Approximate values from a learned model for possibly hypothetical materials

crystal; functional; remark; εs
amorphous Ta₀.₆₅Lu₀.₃₅O₂.₁₅; ML-r²SCAN; a learned potential made the glass; 17
amorphous Hf₀.₆La₀.₂₂Ta₀.₁₁Y₀.₀₇O₁.₉₁; ML-r²SCAN; a learned potential made the glass; 21
amorphous ZrMgOxNy (Zr:Mg = 53:47, O:N = 53:47); ML-r²SCAN; a learned potential made the glass; 21
amorphous Ta₀.₄Si₀.₃₇B₀.₂₃O₂.₀₈₅; ML-r²SCAN; a learned potential made the glass; 8
amorphous Si88Y7Al5 oxynitride with 50% N; ML-r²SCAN; a learned potential made the glass; 7.4
amorphous Sn₀.₅₄In₀.₂₃Ga₀.₂₃O₁.₇₇; ML-r²SCAN; a learned potential made the glass; 14
amorphous Si₀.₄₇Zn₀.₂₆La₀.₁₅P₀.₁₂O₁.₇₂₅; ML-r²SCAN; a learned potential made the glass; 8
amorphous Ge18Sn8Ga74; ML-r²SCAN; a learned potential made the glass; 22
amorphous In₀.₇₇Zn₀.₁₈Si₀.₀₅O₁.₄₃₅; ML-r²SCAN; a learned potential made the glass; 15
amorphous Ge43Te35Se22; ML-r²SCAN; a learned potential made the glass; 23
amorphous Si-H (44 at.% H, balance Si, mass density 1.836 g cm⁻³); ML-r²SCAN; a learned potential made the glass; 9
amorphous Al₀.₅₆B₀.₂₆Zr₀.₁₈O₁.₅₉; ML-r²SCAN; a learned potential made the glass; 10
amorphous Ti₀.₅₅Si₀.₄₅O₂; ML-r²SCAN; a learned potential made the glass; 11
amorphous Mo68Si24B8 oxynitride with 22% N; ML-r²SCAN; a learned potential made the glass; 12
amorphous Sr₀.₄₁Hf₀.₄Si₀.₁₉O₁.₅₉; ML-r²SCAN; a learned potential made the glass; 13
amorphous Ta₀.₄₇Si₀.₂₇Hf₀.₂₆O₂.₂₃₅; ML-r²SCAN; a learned potential made the glass; 12
amorphous HfZrAlWOxNy (Hf:Zr:Al:W = 60:26:8:6, O:N = 72:28); ML-r²SCAN; a learned potential made the glass; 23
amorphous Bi76Mg24 oxide; ML-r²SCAN; a learned potential made the glass; 22
amorphous Si37P31Y21Zn11 oxide; ML-r²SCAN; a learned potential made the glass; 6.9
amorphous Si₀.₅₁C₀.₃₃N₀.₁₂O₀.₀₄ (mass density 2.235 g cm⁻³); ML-r²SCAN; a learned potential made the glass; 10
amorphous Si₀.₃₉Ge₀.₃₄In₀.₂₇O₁.₈₆₅; ML-r²SCAN; a learned potential made the glass; 7.5
amorphous ZrHfAlBaOxNy (Zr:Hf:Al:Ba = 40:36:14:10, O:N = 72:28); ML-r²SCAN; a learned potential made the glass; 21
amorphous Si73Te21Zr6 oxide; ML-r²SCAN; a learned potential made the glass; 6.2
amorphous Al62Zr25Si13 oxynitride with 22% N; ML-r²SCAN; a learned potential made the glass; 12